Crystal, Space group, Method, Refractive index n
Cu2Zn3Ti5O15, Cc, "ML-r2SCAN+U, of the electrons alone, at long wavelengths", 2.33